Machine-learning estimates, not calculations

surrogate r2SCAN+rVV10 predicts that a calcium tungstate (112)/thallium indium disulfide (0001) junction has a work of interfacial separation of 0.3 J m-2. surrogate r2SCAN+rVV10 gives a rhombohedral lanthanum aluminate (0001)/ZnPdF6(01-12) junction a work of interfacial separation of 1.4 J m-2. surrogate r2SCAN+rVV10 gives the interface between cobalt aluminide (110) and rutile-type iridium oxide (110) (remark: this method has passed no lab check, and failed one on pairs that react) a work of separation (WoS) of 3.2 J m-2. surrogate r2SCAN+rVV10 predicts that a scandium nitride (100)/calcium hydride bromide (001) junction has a work of interfacial separation of 0.3 J m-2.